* Fm-3m KI(110) on Fm-3m Au(110), fit 2: ML-r2SCAN+rVV10 (remark: this method failed a lab check) work of separation 0.7 J/m2
* film of Mo<sub>5</sub>Ge<sub>3</sub>(100) on HfGeO<sub>4</sub>(001): ML-r2SCAN+rVV10 (remark: this method failed a lab check) work of separation 1.3 J/m2
* film of Ba<sub>4</sub>Ta<sub>2</sub>O<sub>9</sub>(10-10) on CaHBr(001): ML-r2SCAN+rVV10 (remark: this method failed a lab check) work of separation 0.2 J/m2
* film of KInTe<sub>2</sub>(110) on Bi<sub>2</sub>SiO<sub>5</sub>(100): ML-r2SCAN+rVV10 (remark: this method failed a lab check) work of separation 0.5 J/m2
* film of Cu(111) on Ni<sub>2</sub>In<sub>3</sub>(01-11), lattice match 3: ML-r2SCAN+rVV10 (remark: this method failed a lab check) work of separation 2.4 J/m2
* film of TaP(001) on CaMg<sub>2</sub>Bi<sub>2</sub>(0001): ML-r2SCAN+rVV10 (remark: this method failed a lab check) work of separation 2.2 J/m2
* film of Mg(0001) on Ca<sub>2</sub>Al<sub>2</sub>O<sub>5</sub>(010): ML-r2SCAN+rVV10 (remark: this method failed a lab check) work of separation 1.1 J/m2
* Fm-3m ZrN(100) on P21/m PbTi3O7(001): ML-r2SCAN+rVV10 (remark: this method failed a lab check) work of separation 1.9 J/m2
* film of Ac(111) on Ru<sub>2</sub>Si(100): ML-r2SCAN+rVV10 (remark: this method failed a lab check) work of separation 3.6 J/m2
* film of FeNi(101) on Nd<sub>2</sub>O<sub>2</sub>S(0001): ML-r2SCAN+rVV10 (remark: this method failed a lab check) work of separation 1.5 J/m2
* film of CoPt(101) on GaAs(110), lattice match 3: ML-r2SCAN+rVV10 (remark: this method failed a lab check) work of separation 2.1 J/m2
* film of TbTe(100) on K<sub>2</sub>Se<sub>3</sub>(010): ML-r2SCAN+rVV10 (remark: this method failed a lab check) work of separation 1.2 J/m2
* film of Pd(110) on La<sub>2</sub>Zr<sub>2</sub>O<sub>7</sub>(110): ML-r2SCAN+rVV10 (remark: this method failed a lab check) work of separation 1.1 J/m2
* P4mm PbTiO3(100) on I41md TaAs(103): ML-r2SCAN+rVV10 (remark: this method failed a lab check) work of separation 0.9 J/m2
* Pnnm NiSb2(010) on P-421m BaS3(001): ML-r2SCAN+rVV10 (remark: this method failed a lab check) work of separation 0.6 J/m2
* film of Rb<sub>2</sub>S<sub>5</sub>(001) on cubic HfO<sub>2</sub>(111): ML-r2SCAN+rVV10 (remark: this method failed a lab check) work of separation 0.4 J/m2